Machine-learning estimates, not calculations

ML-predicted HSE06 gives the Ta_Al substitutional defect as a nearest neighbour of the Sr_Al substitutional defect in θ-Al2O3 (C2/m) an energy released by the reaction Sr_Al(-1) + Ta_Al(+2) → Sr_Al–Ta_Al(+1) of 1.2 eV.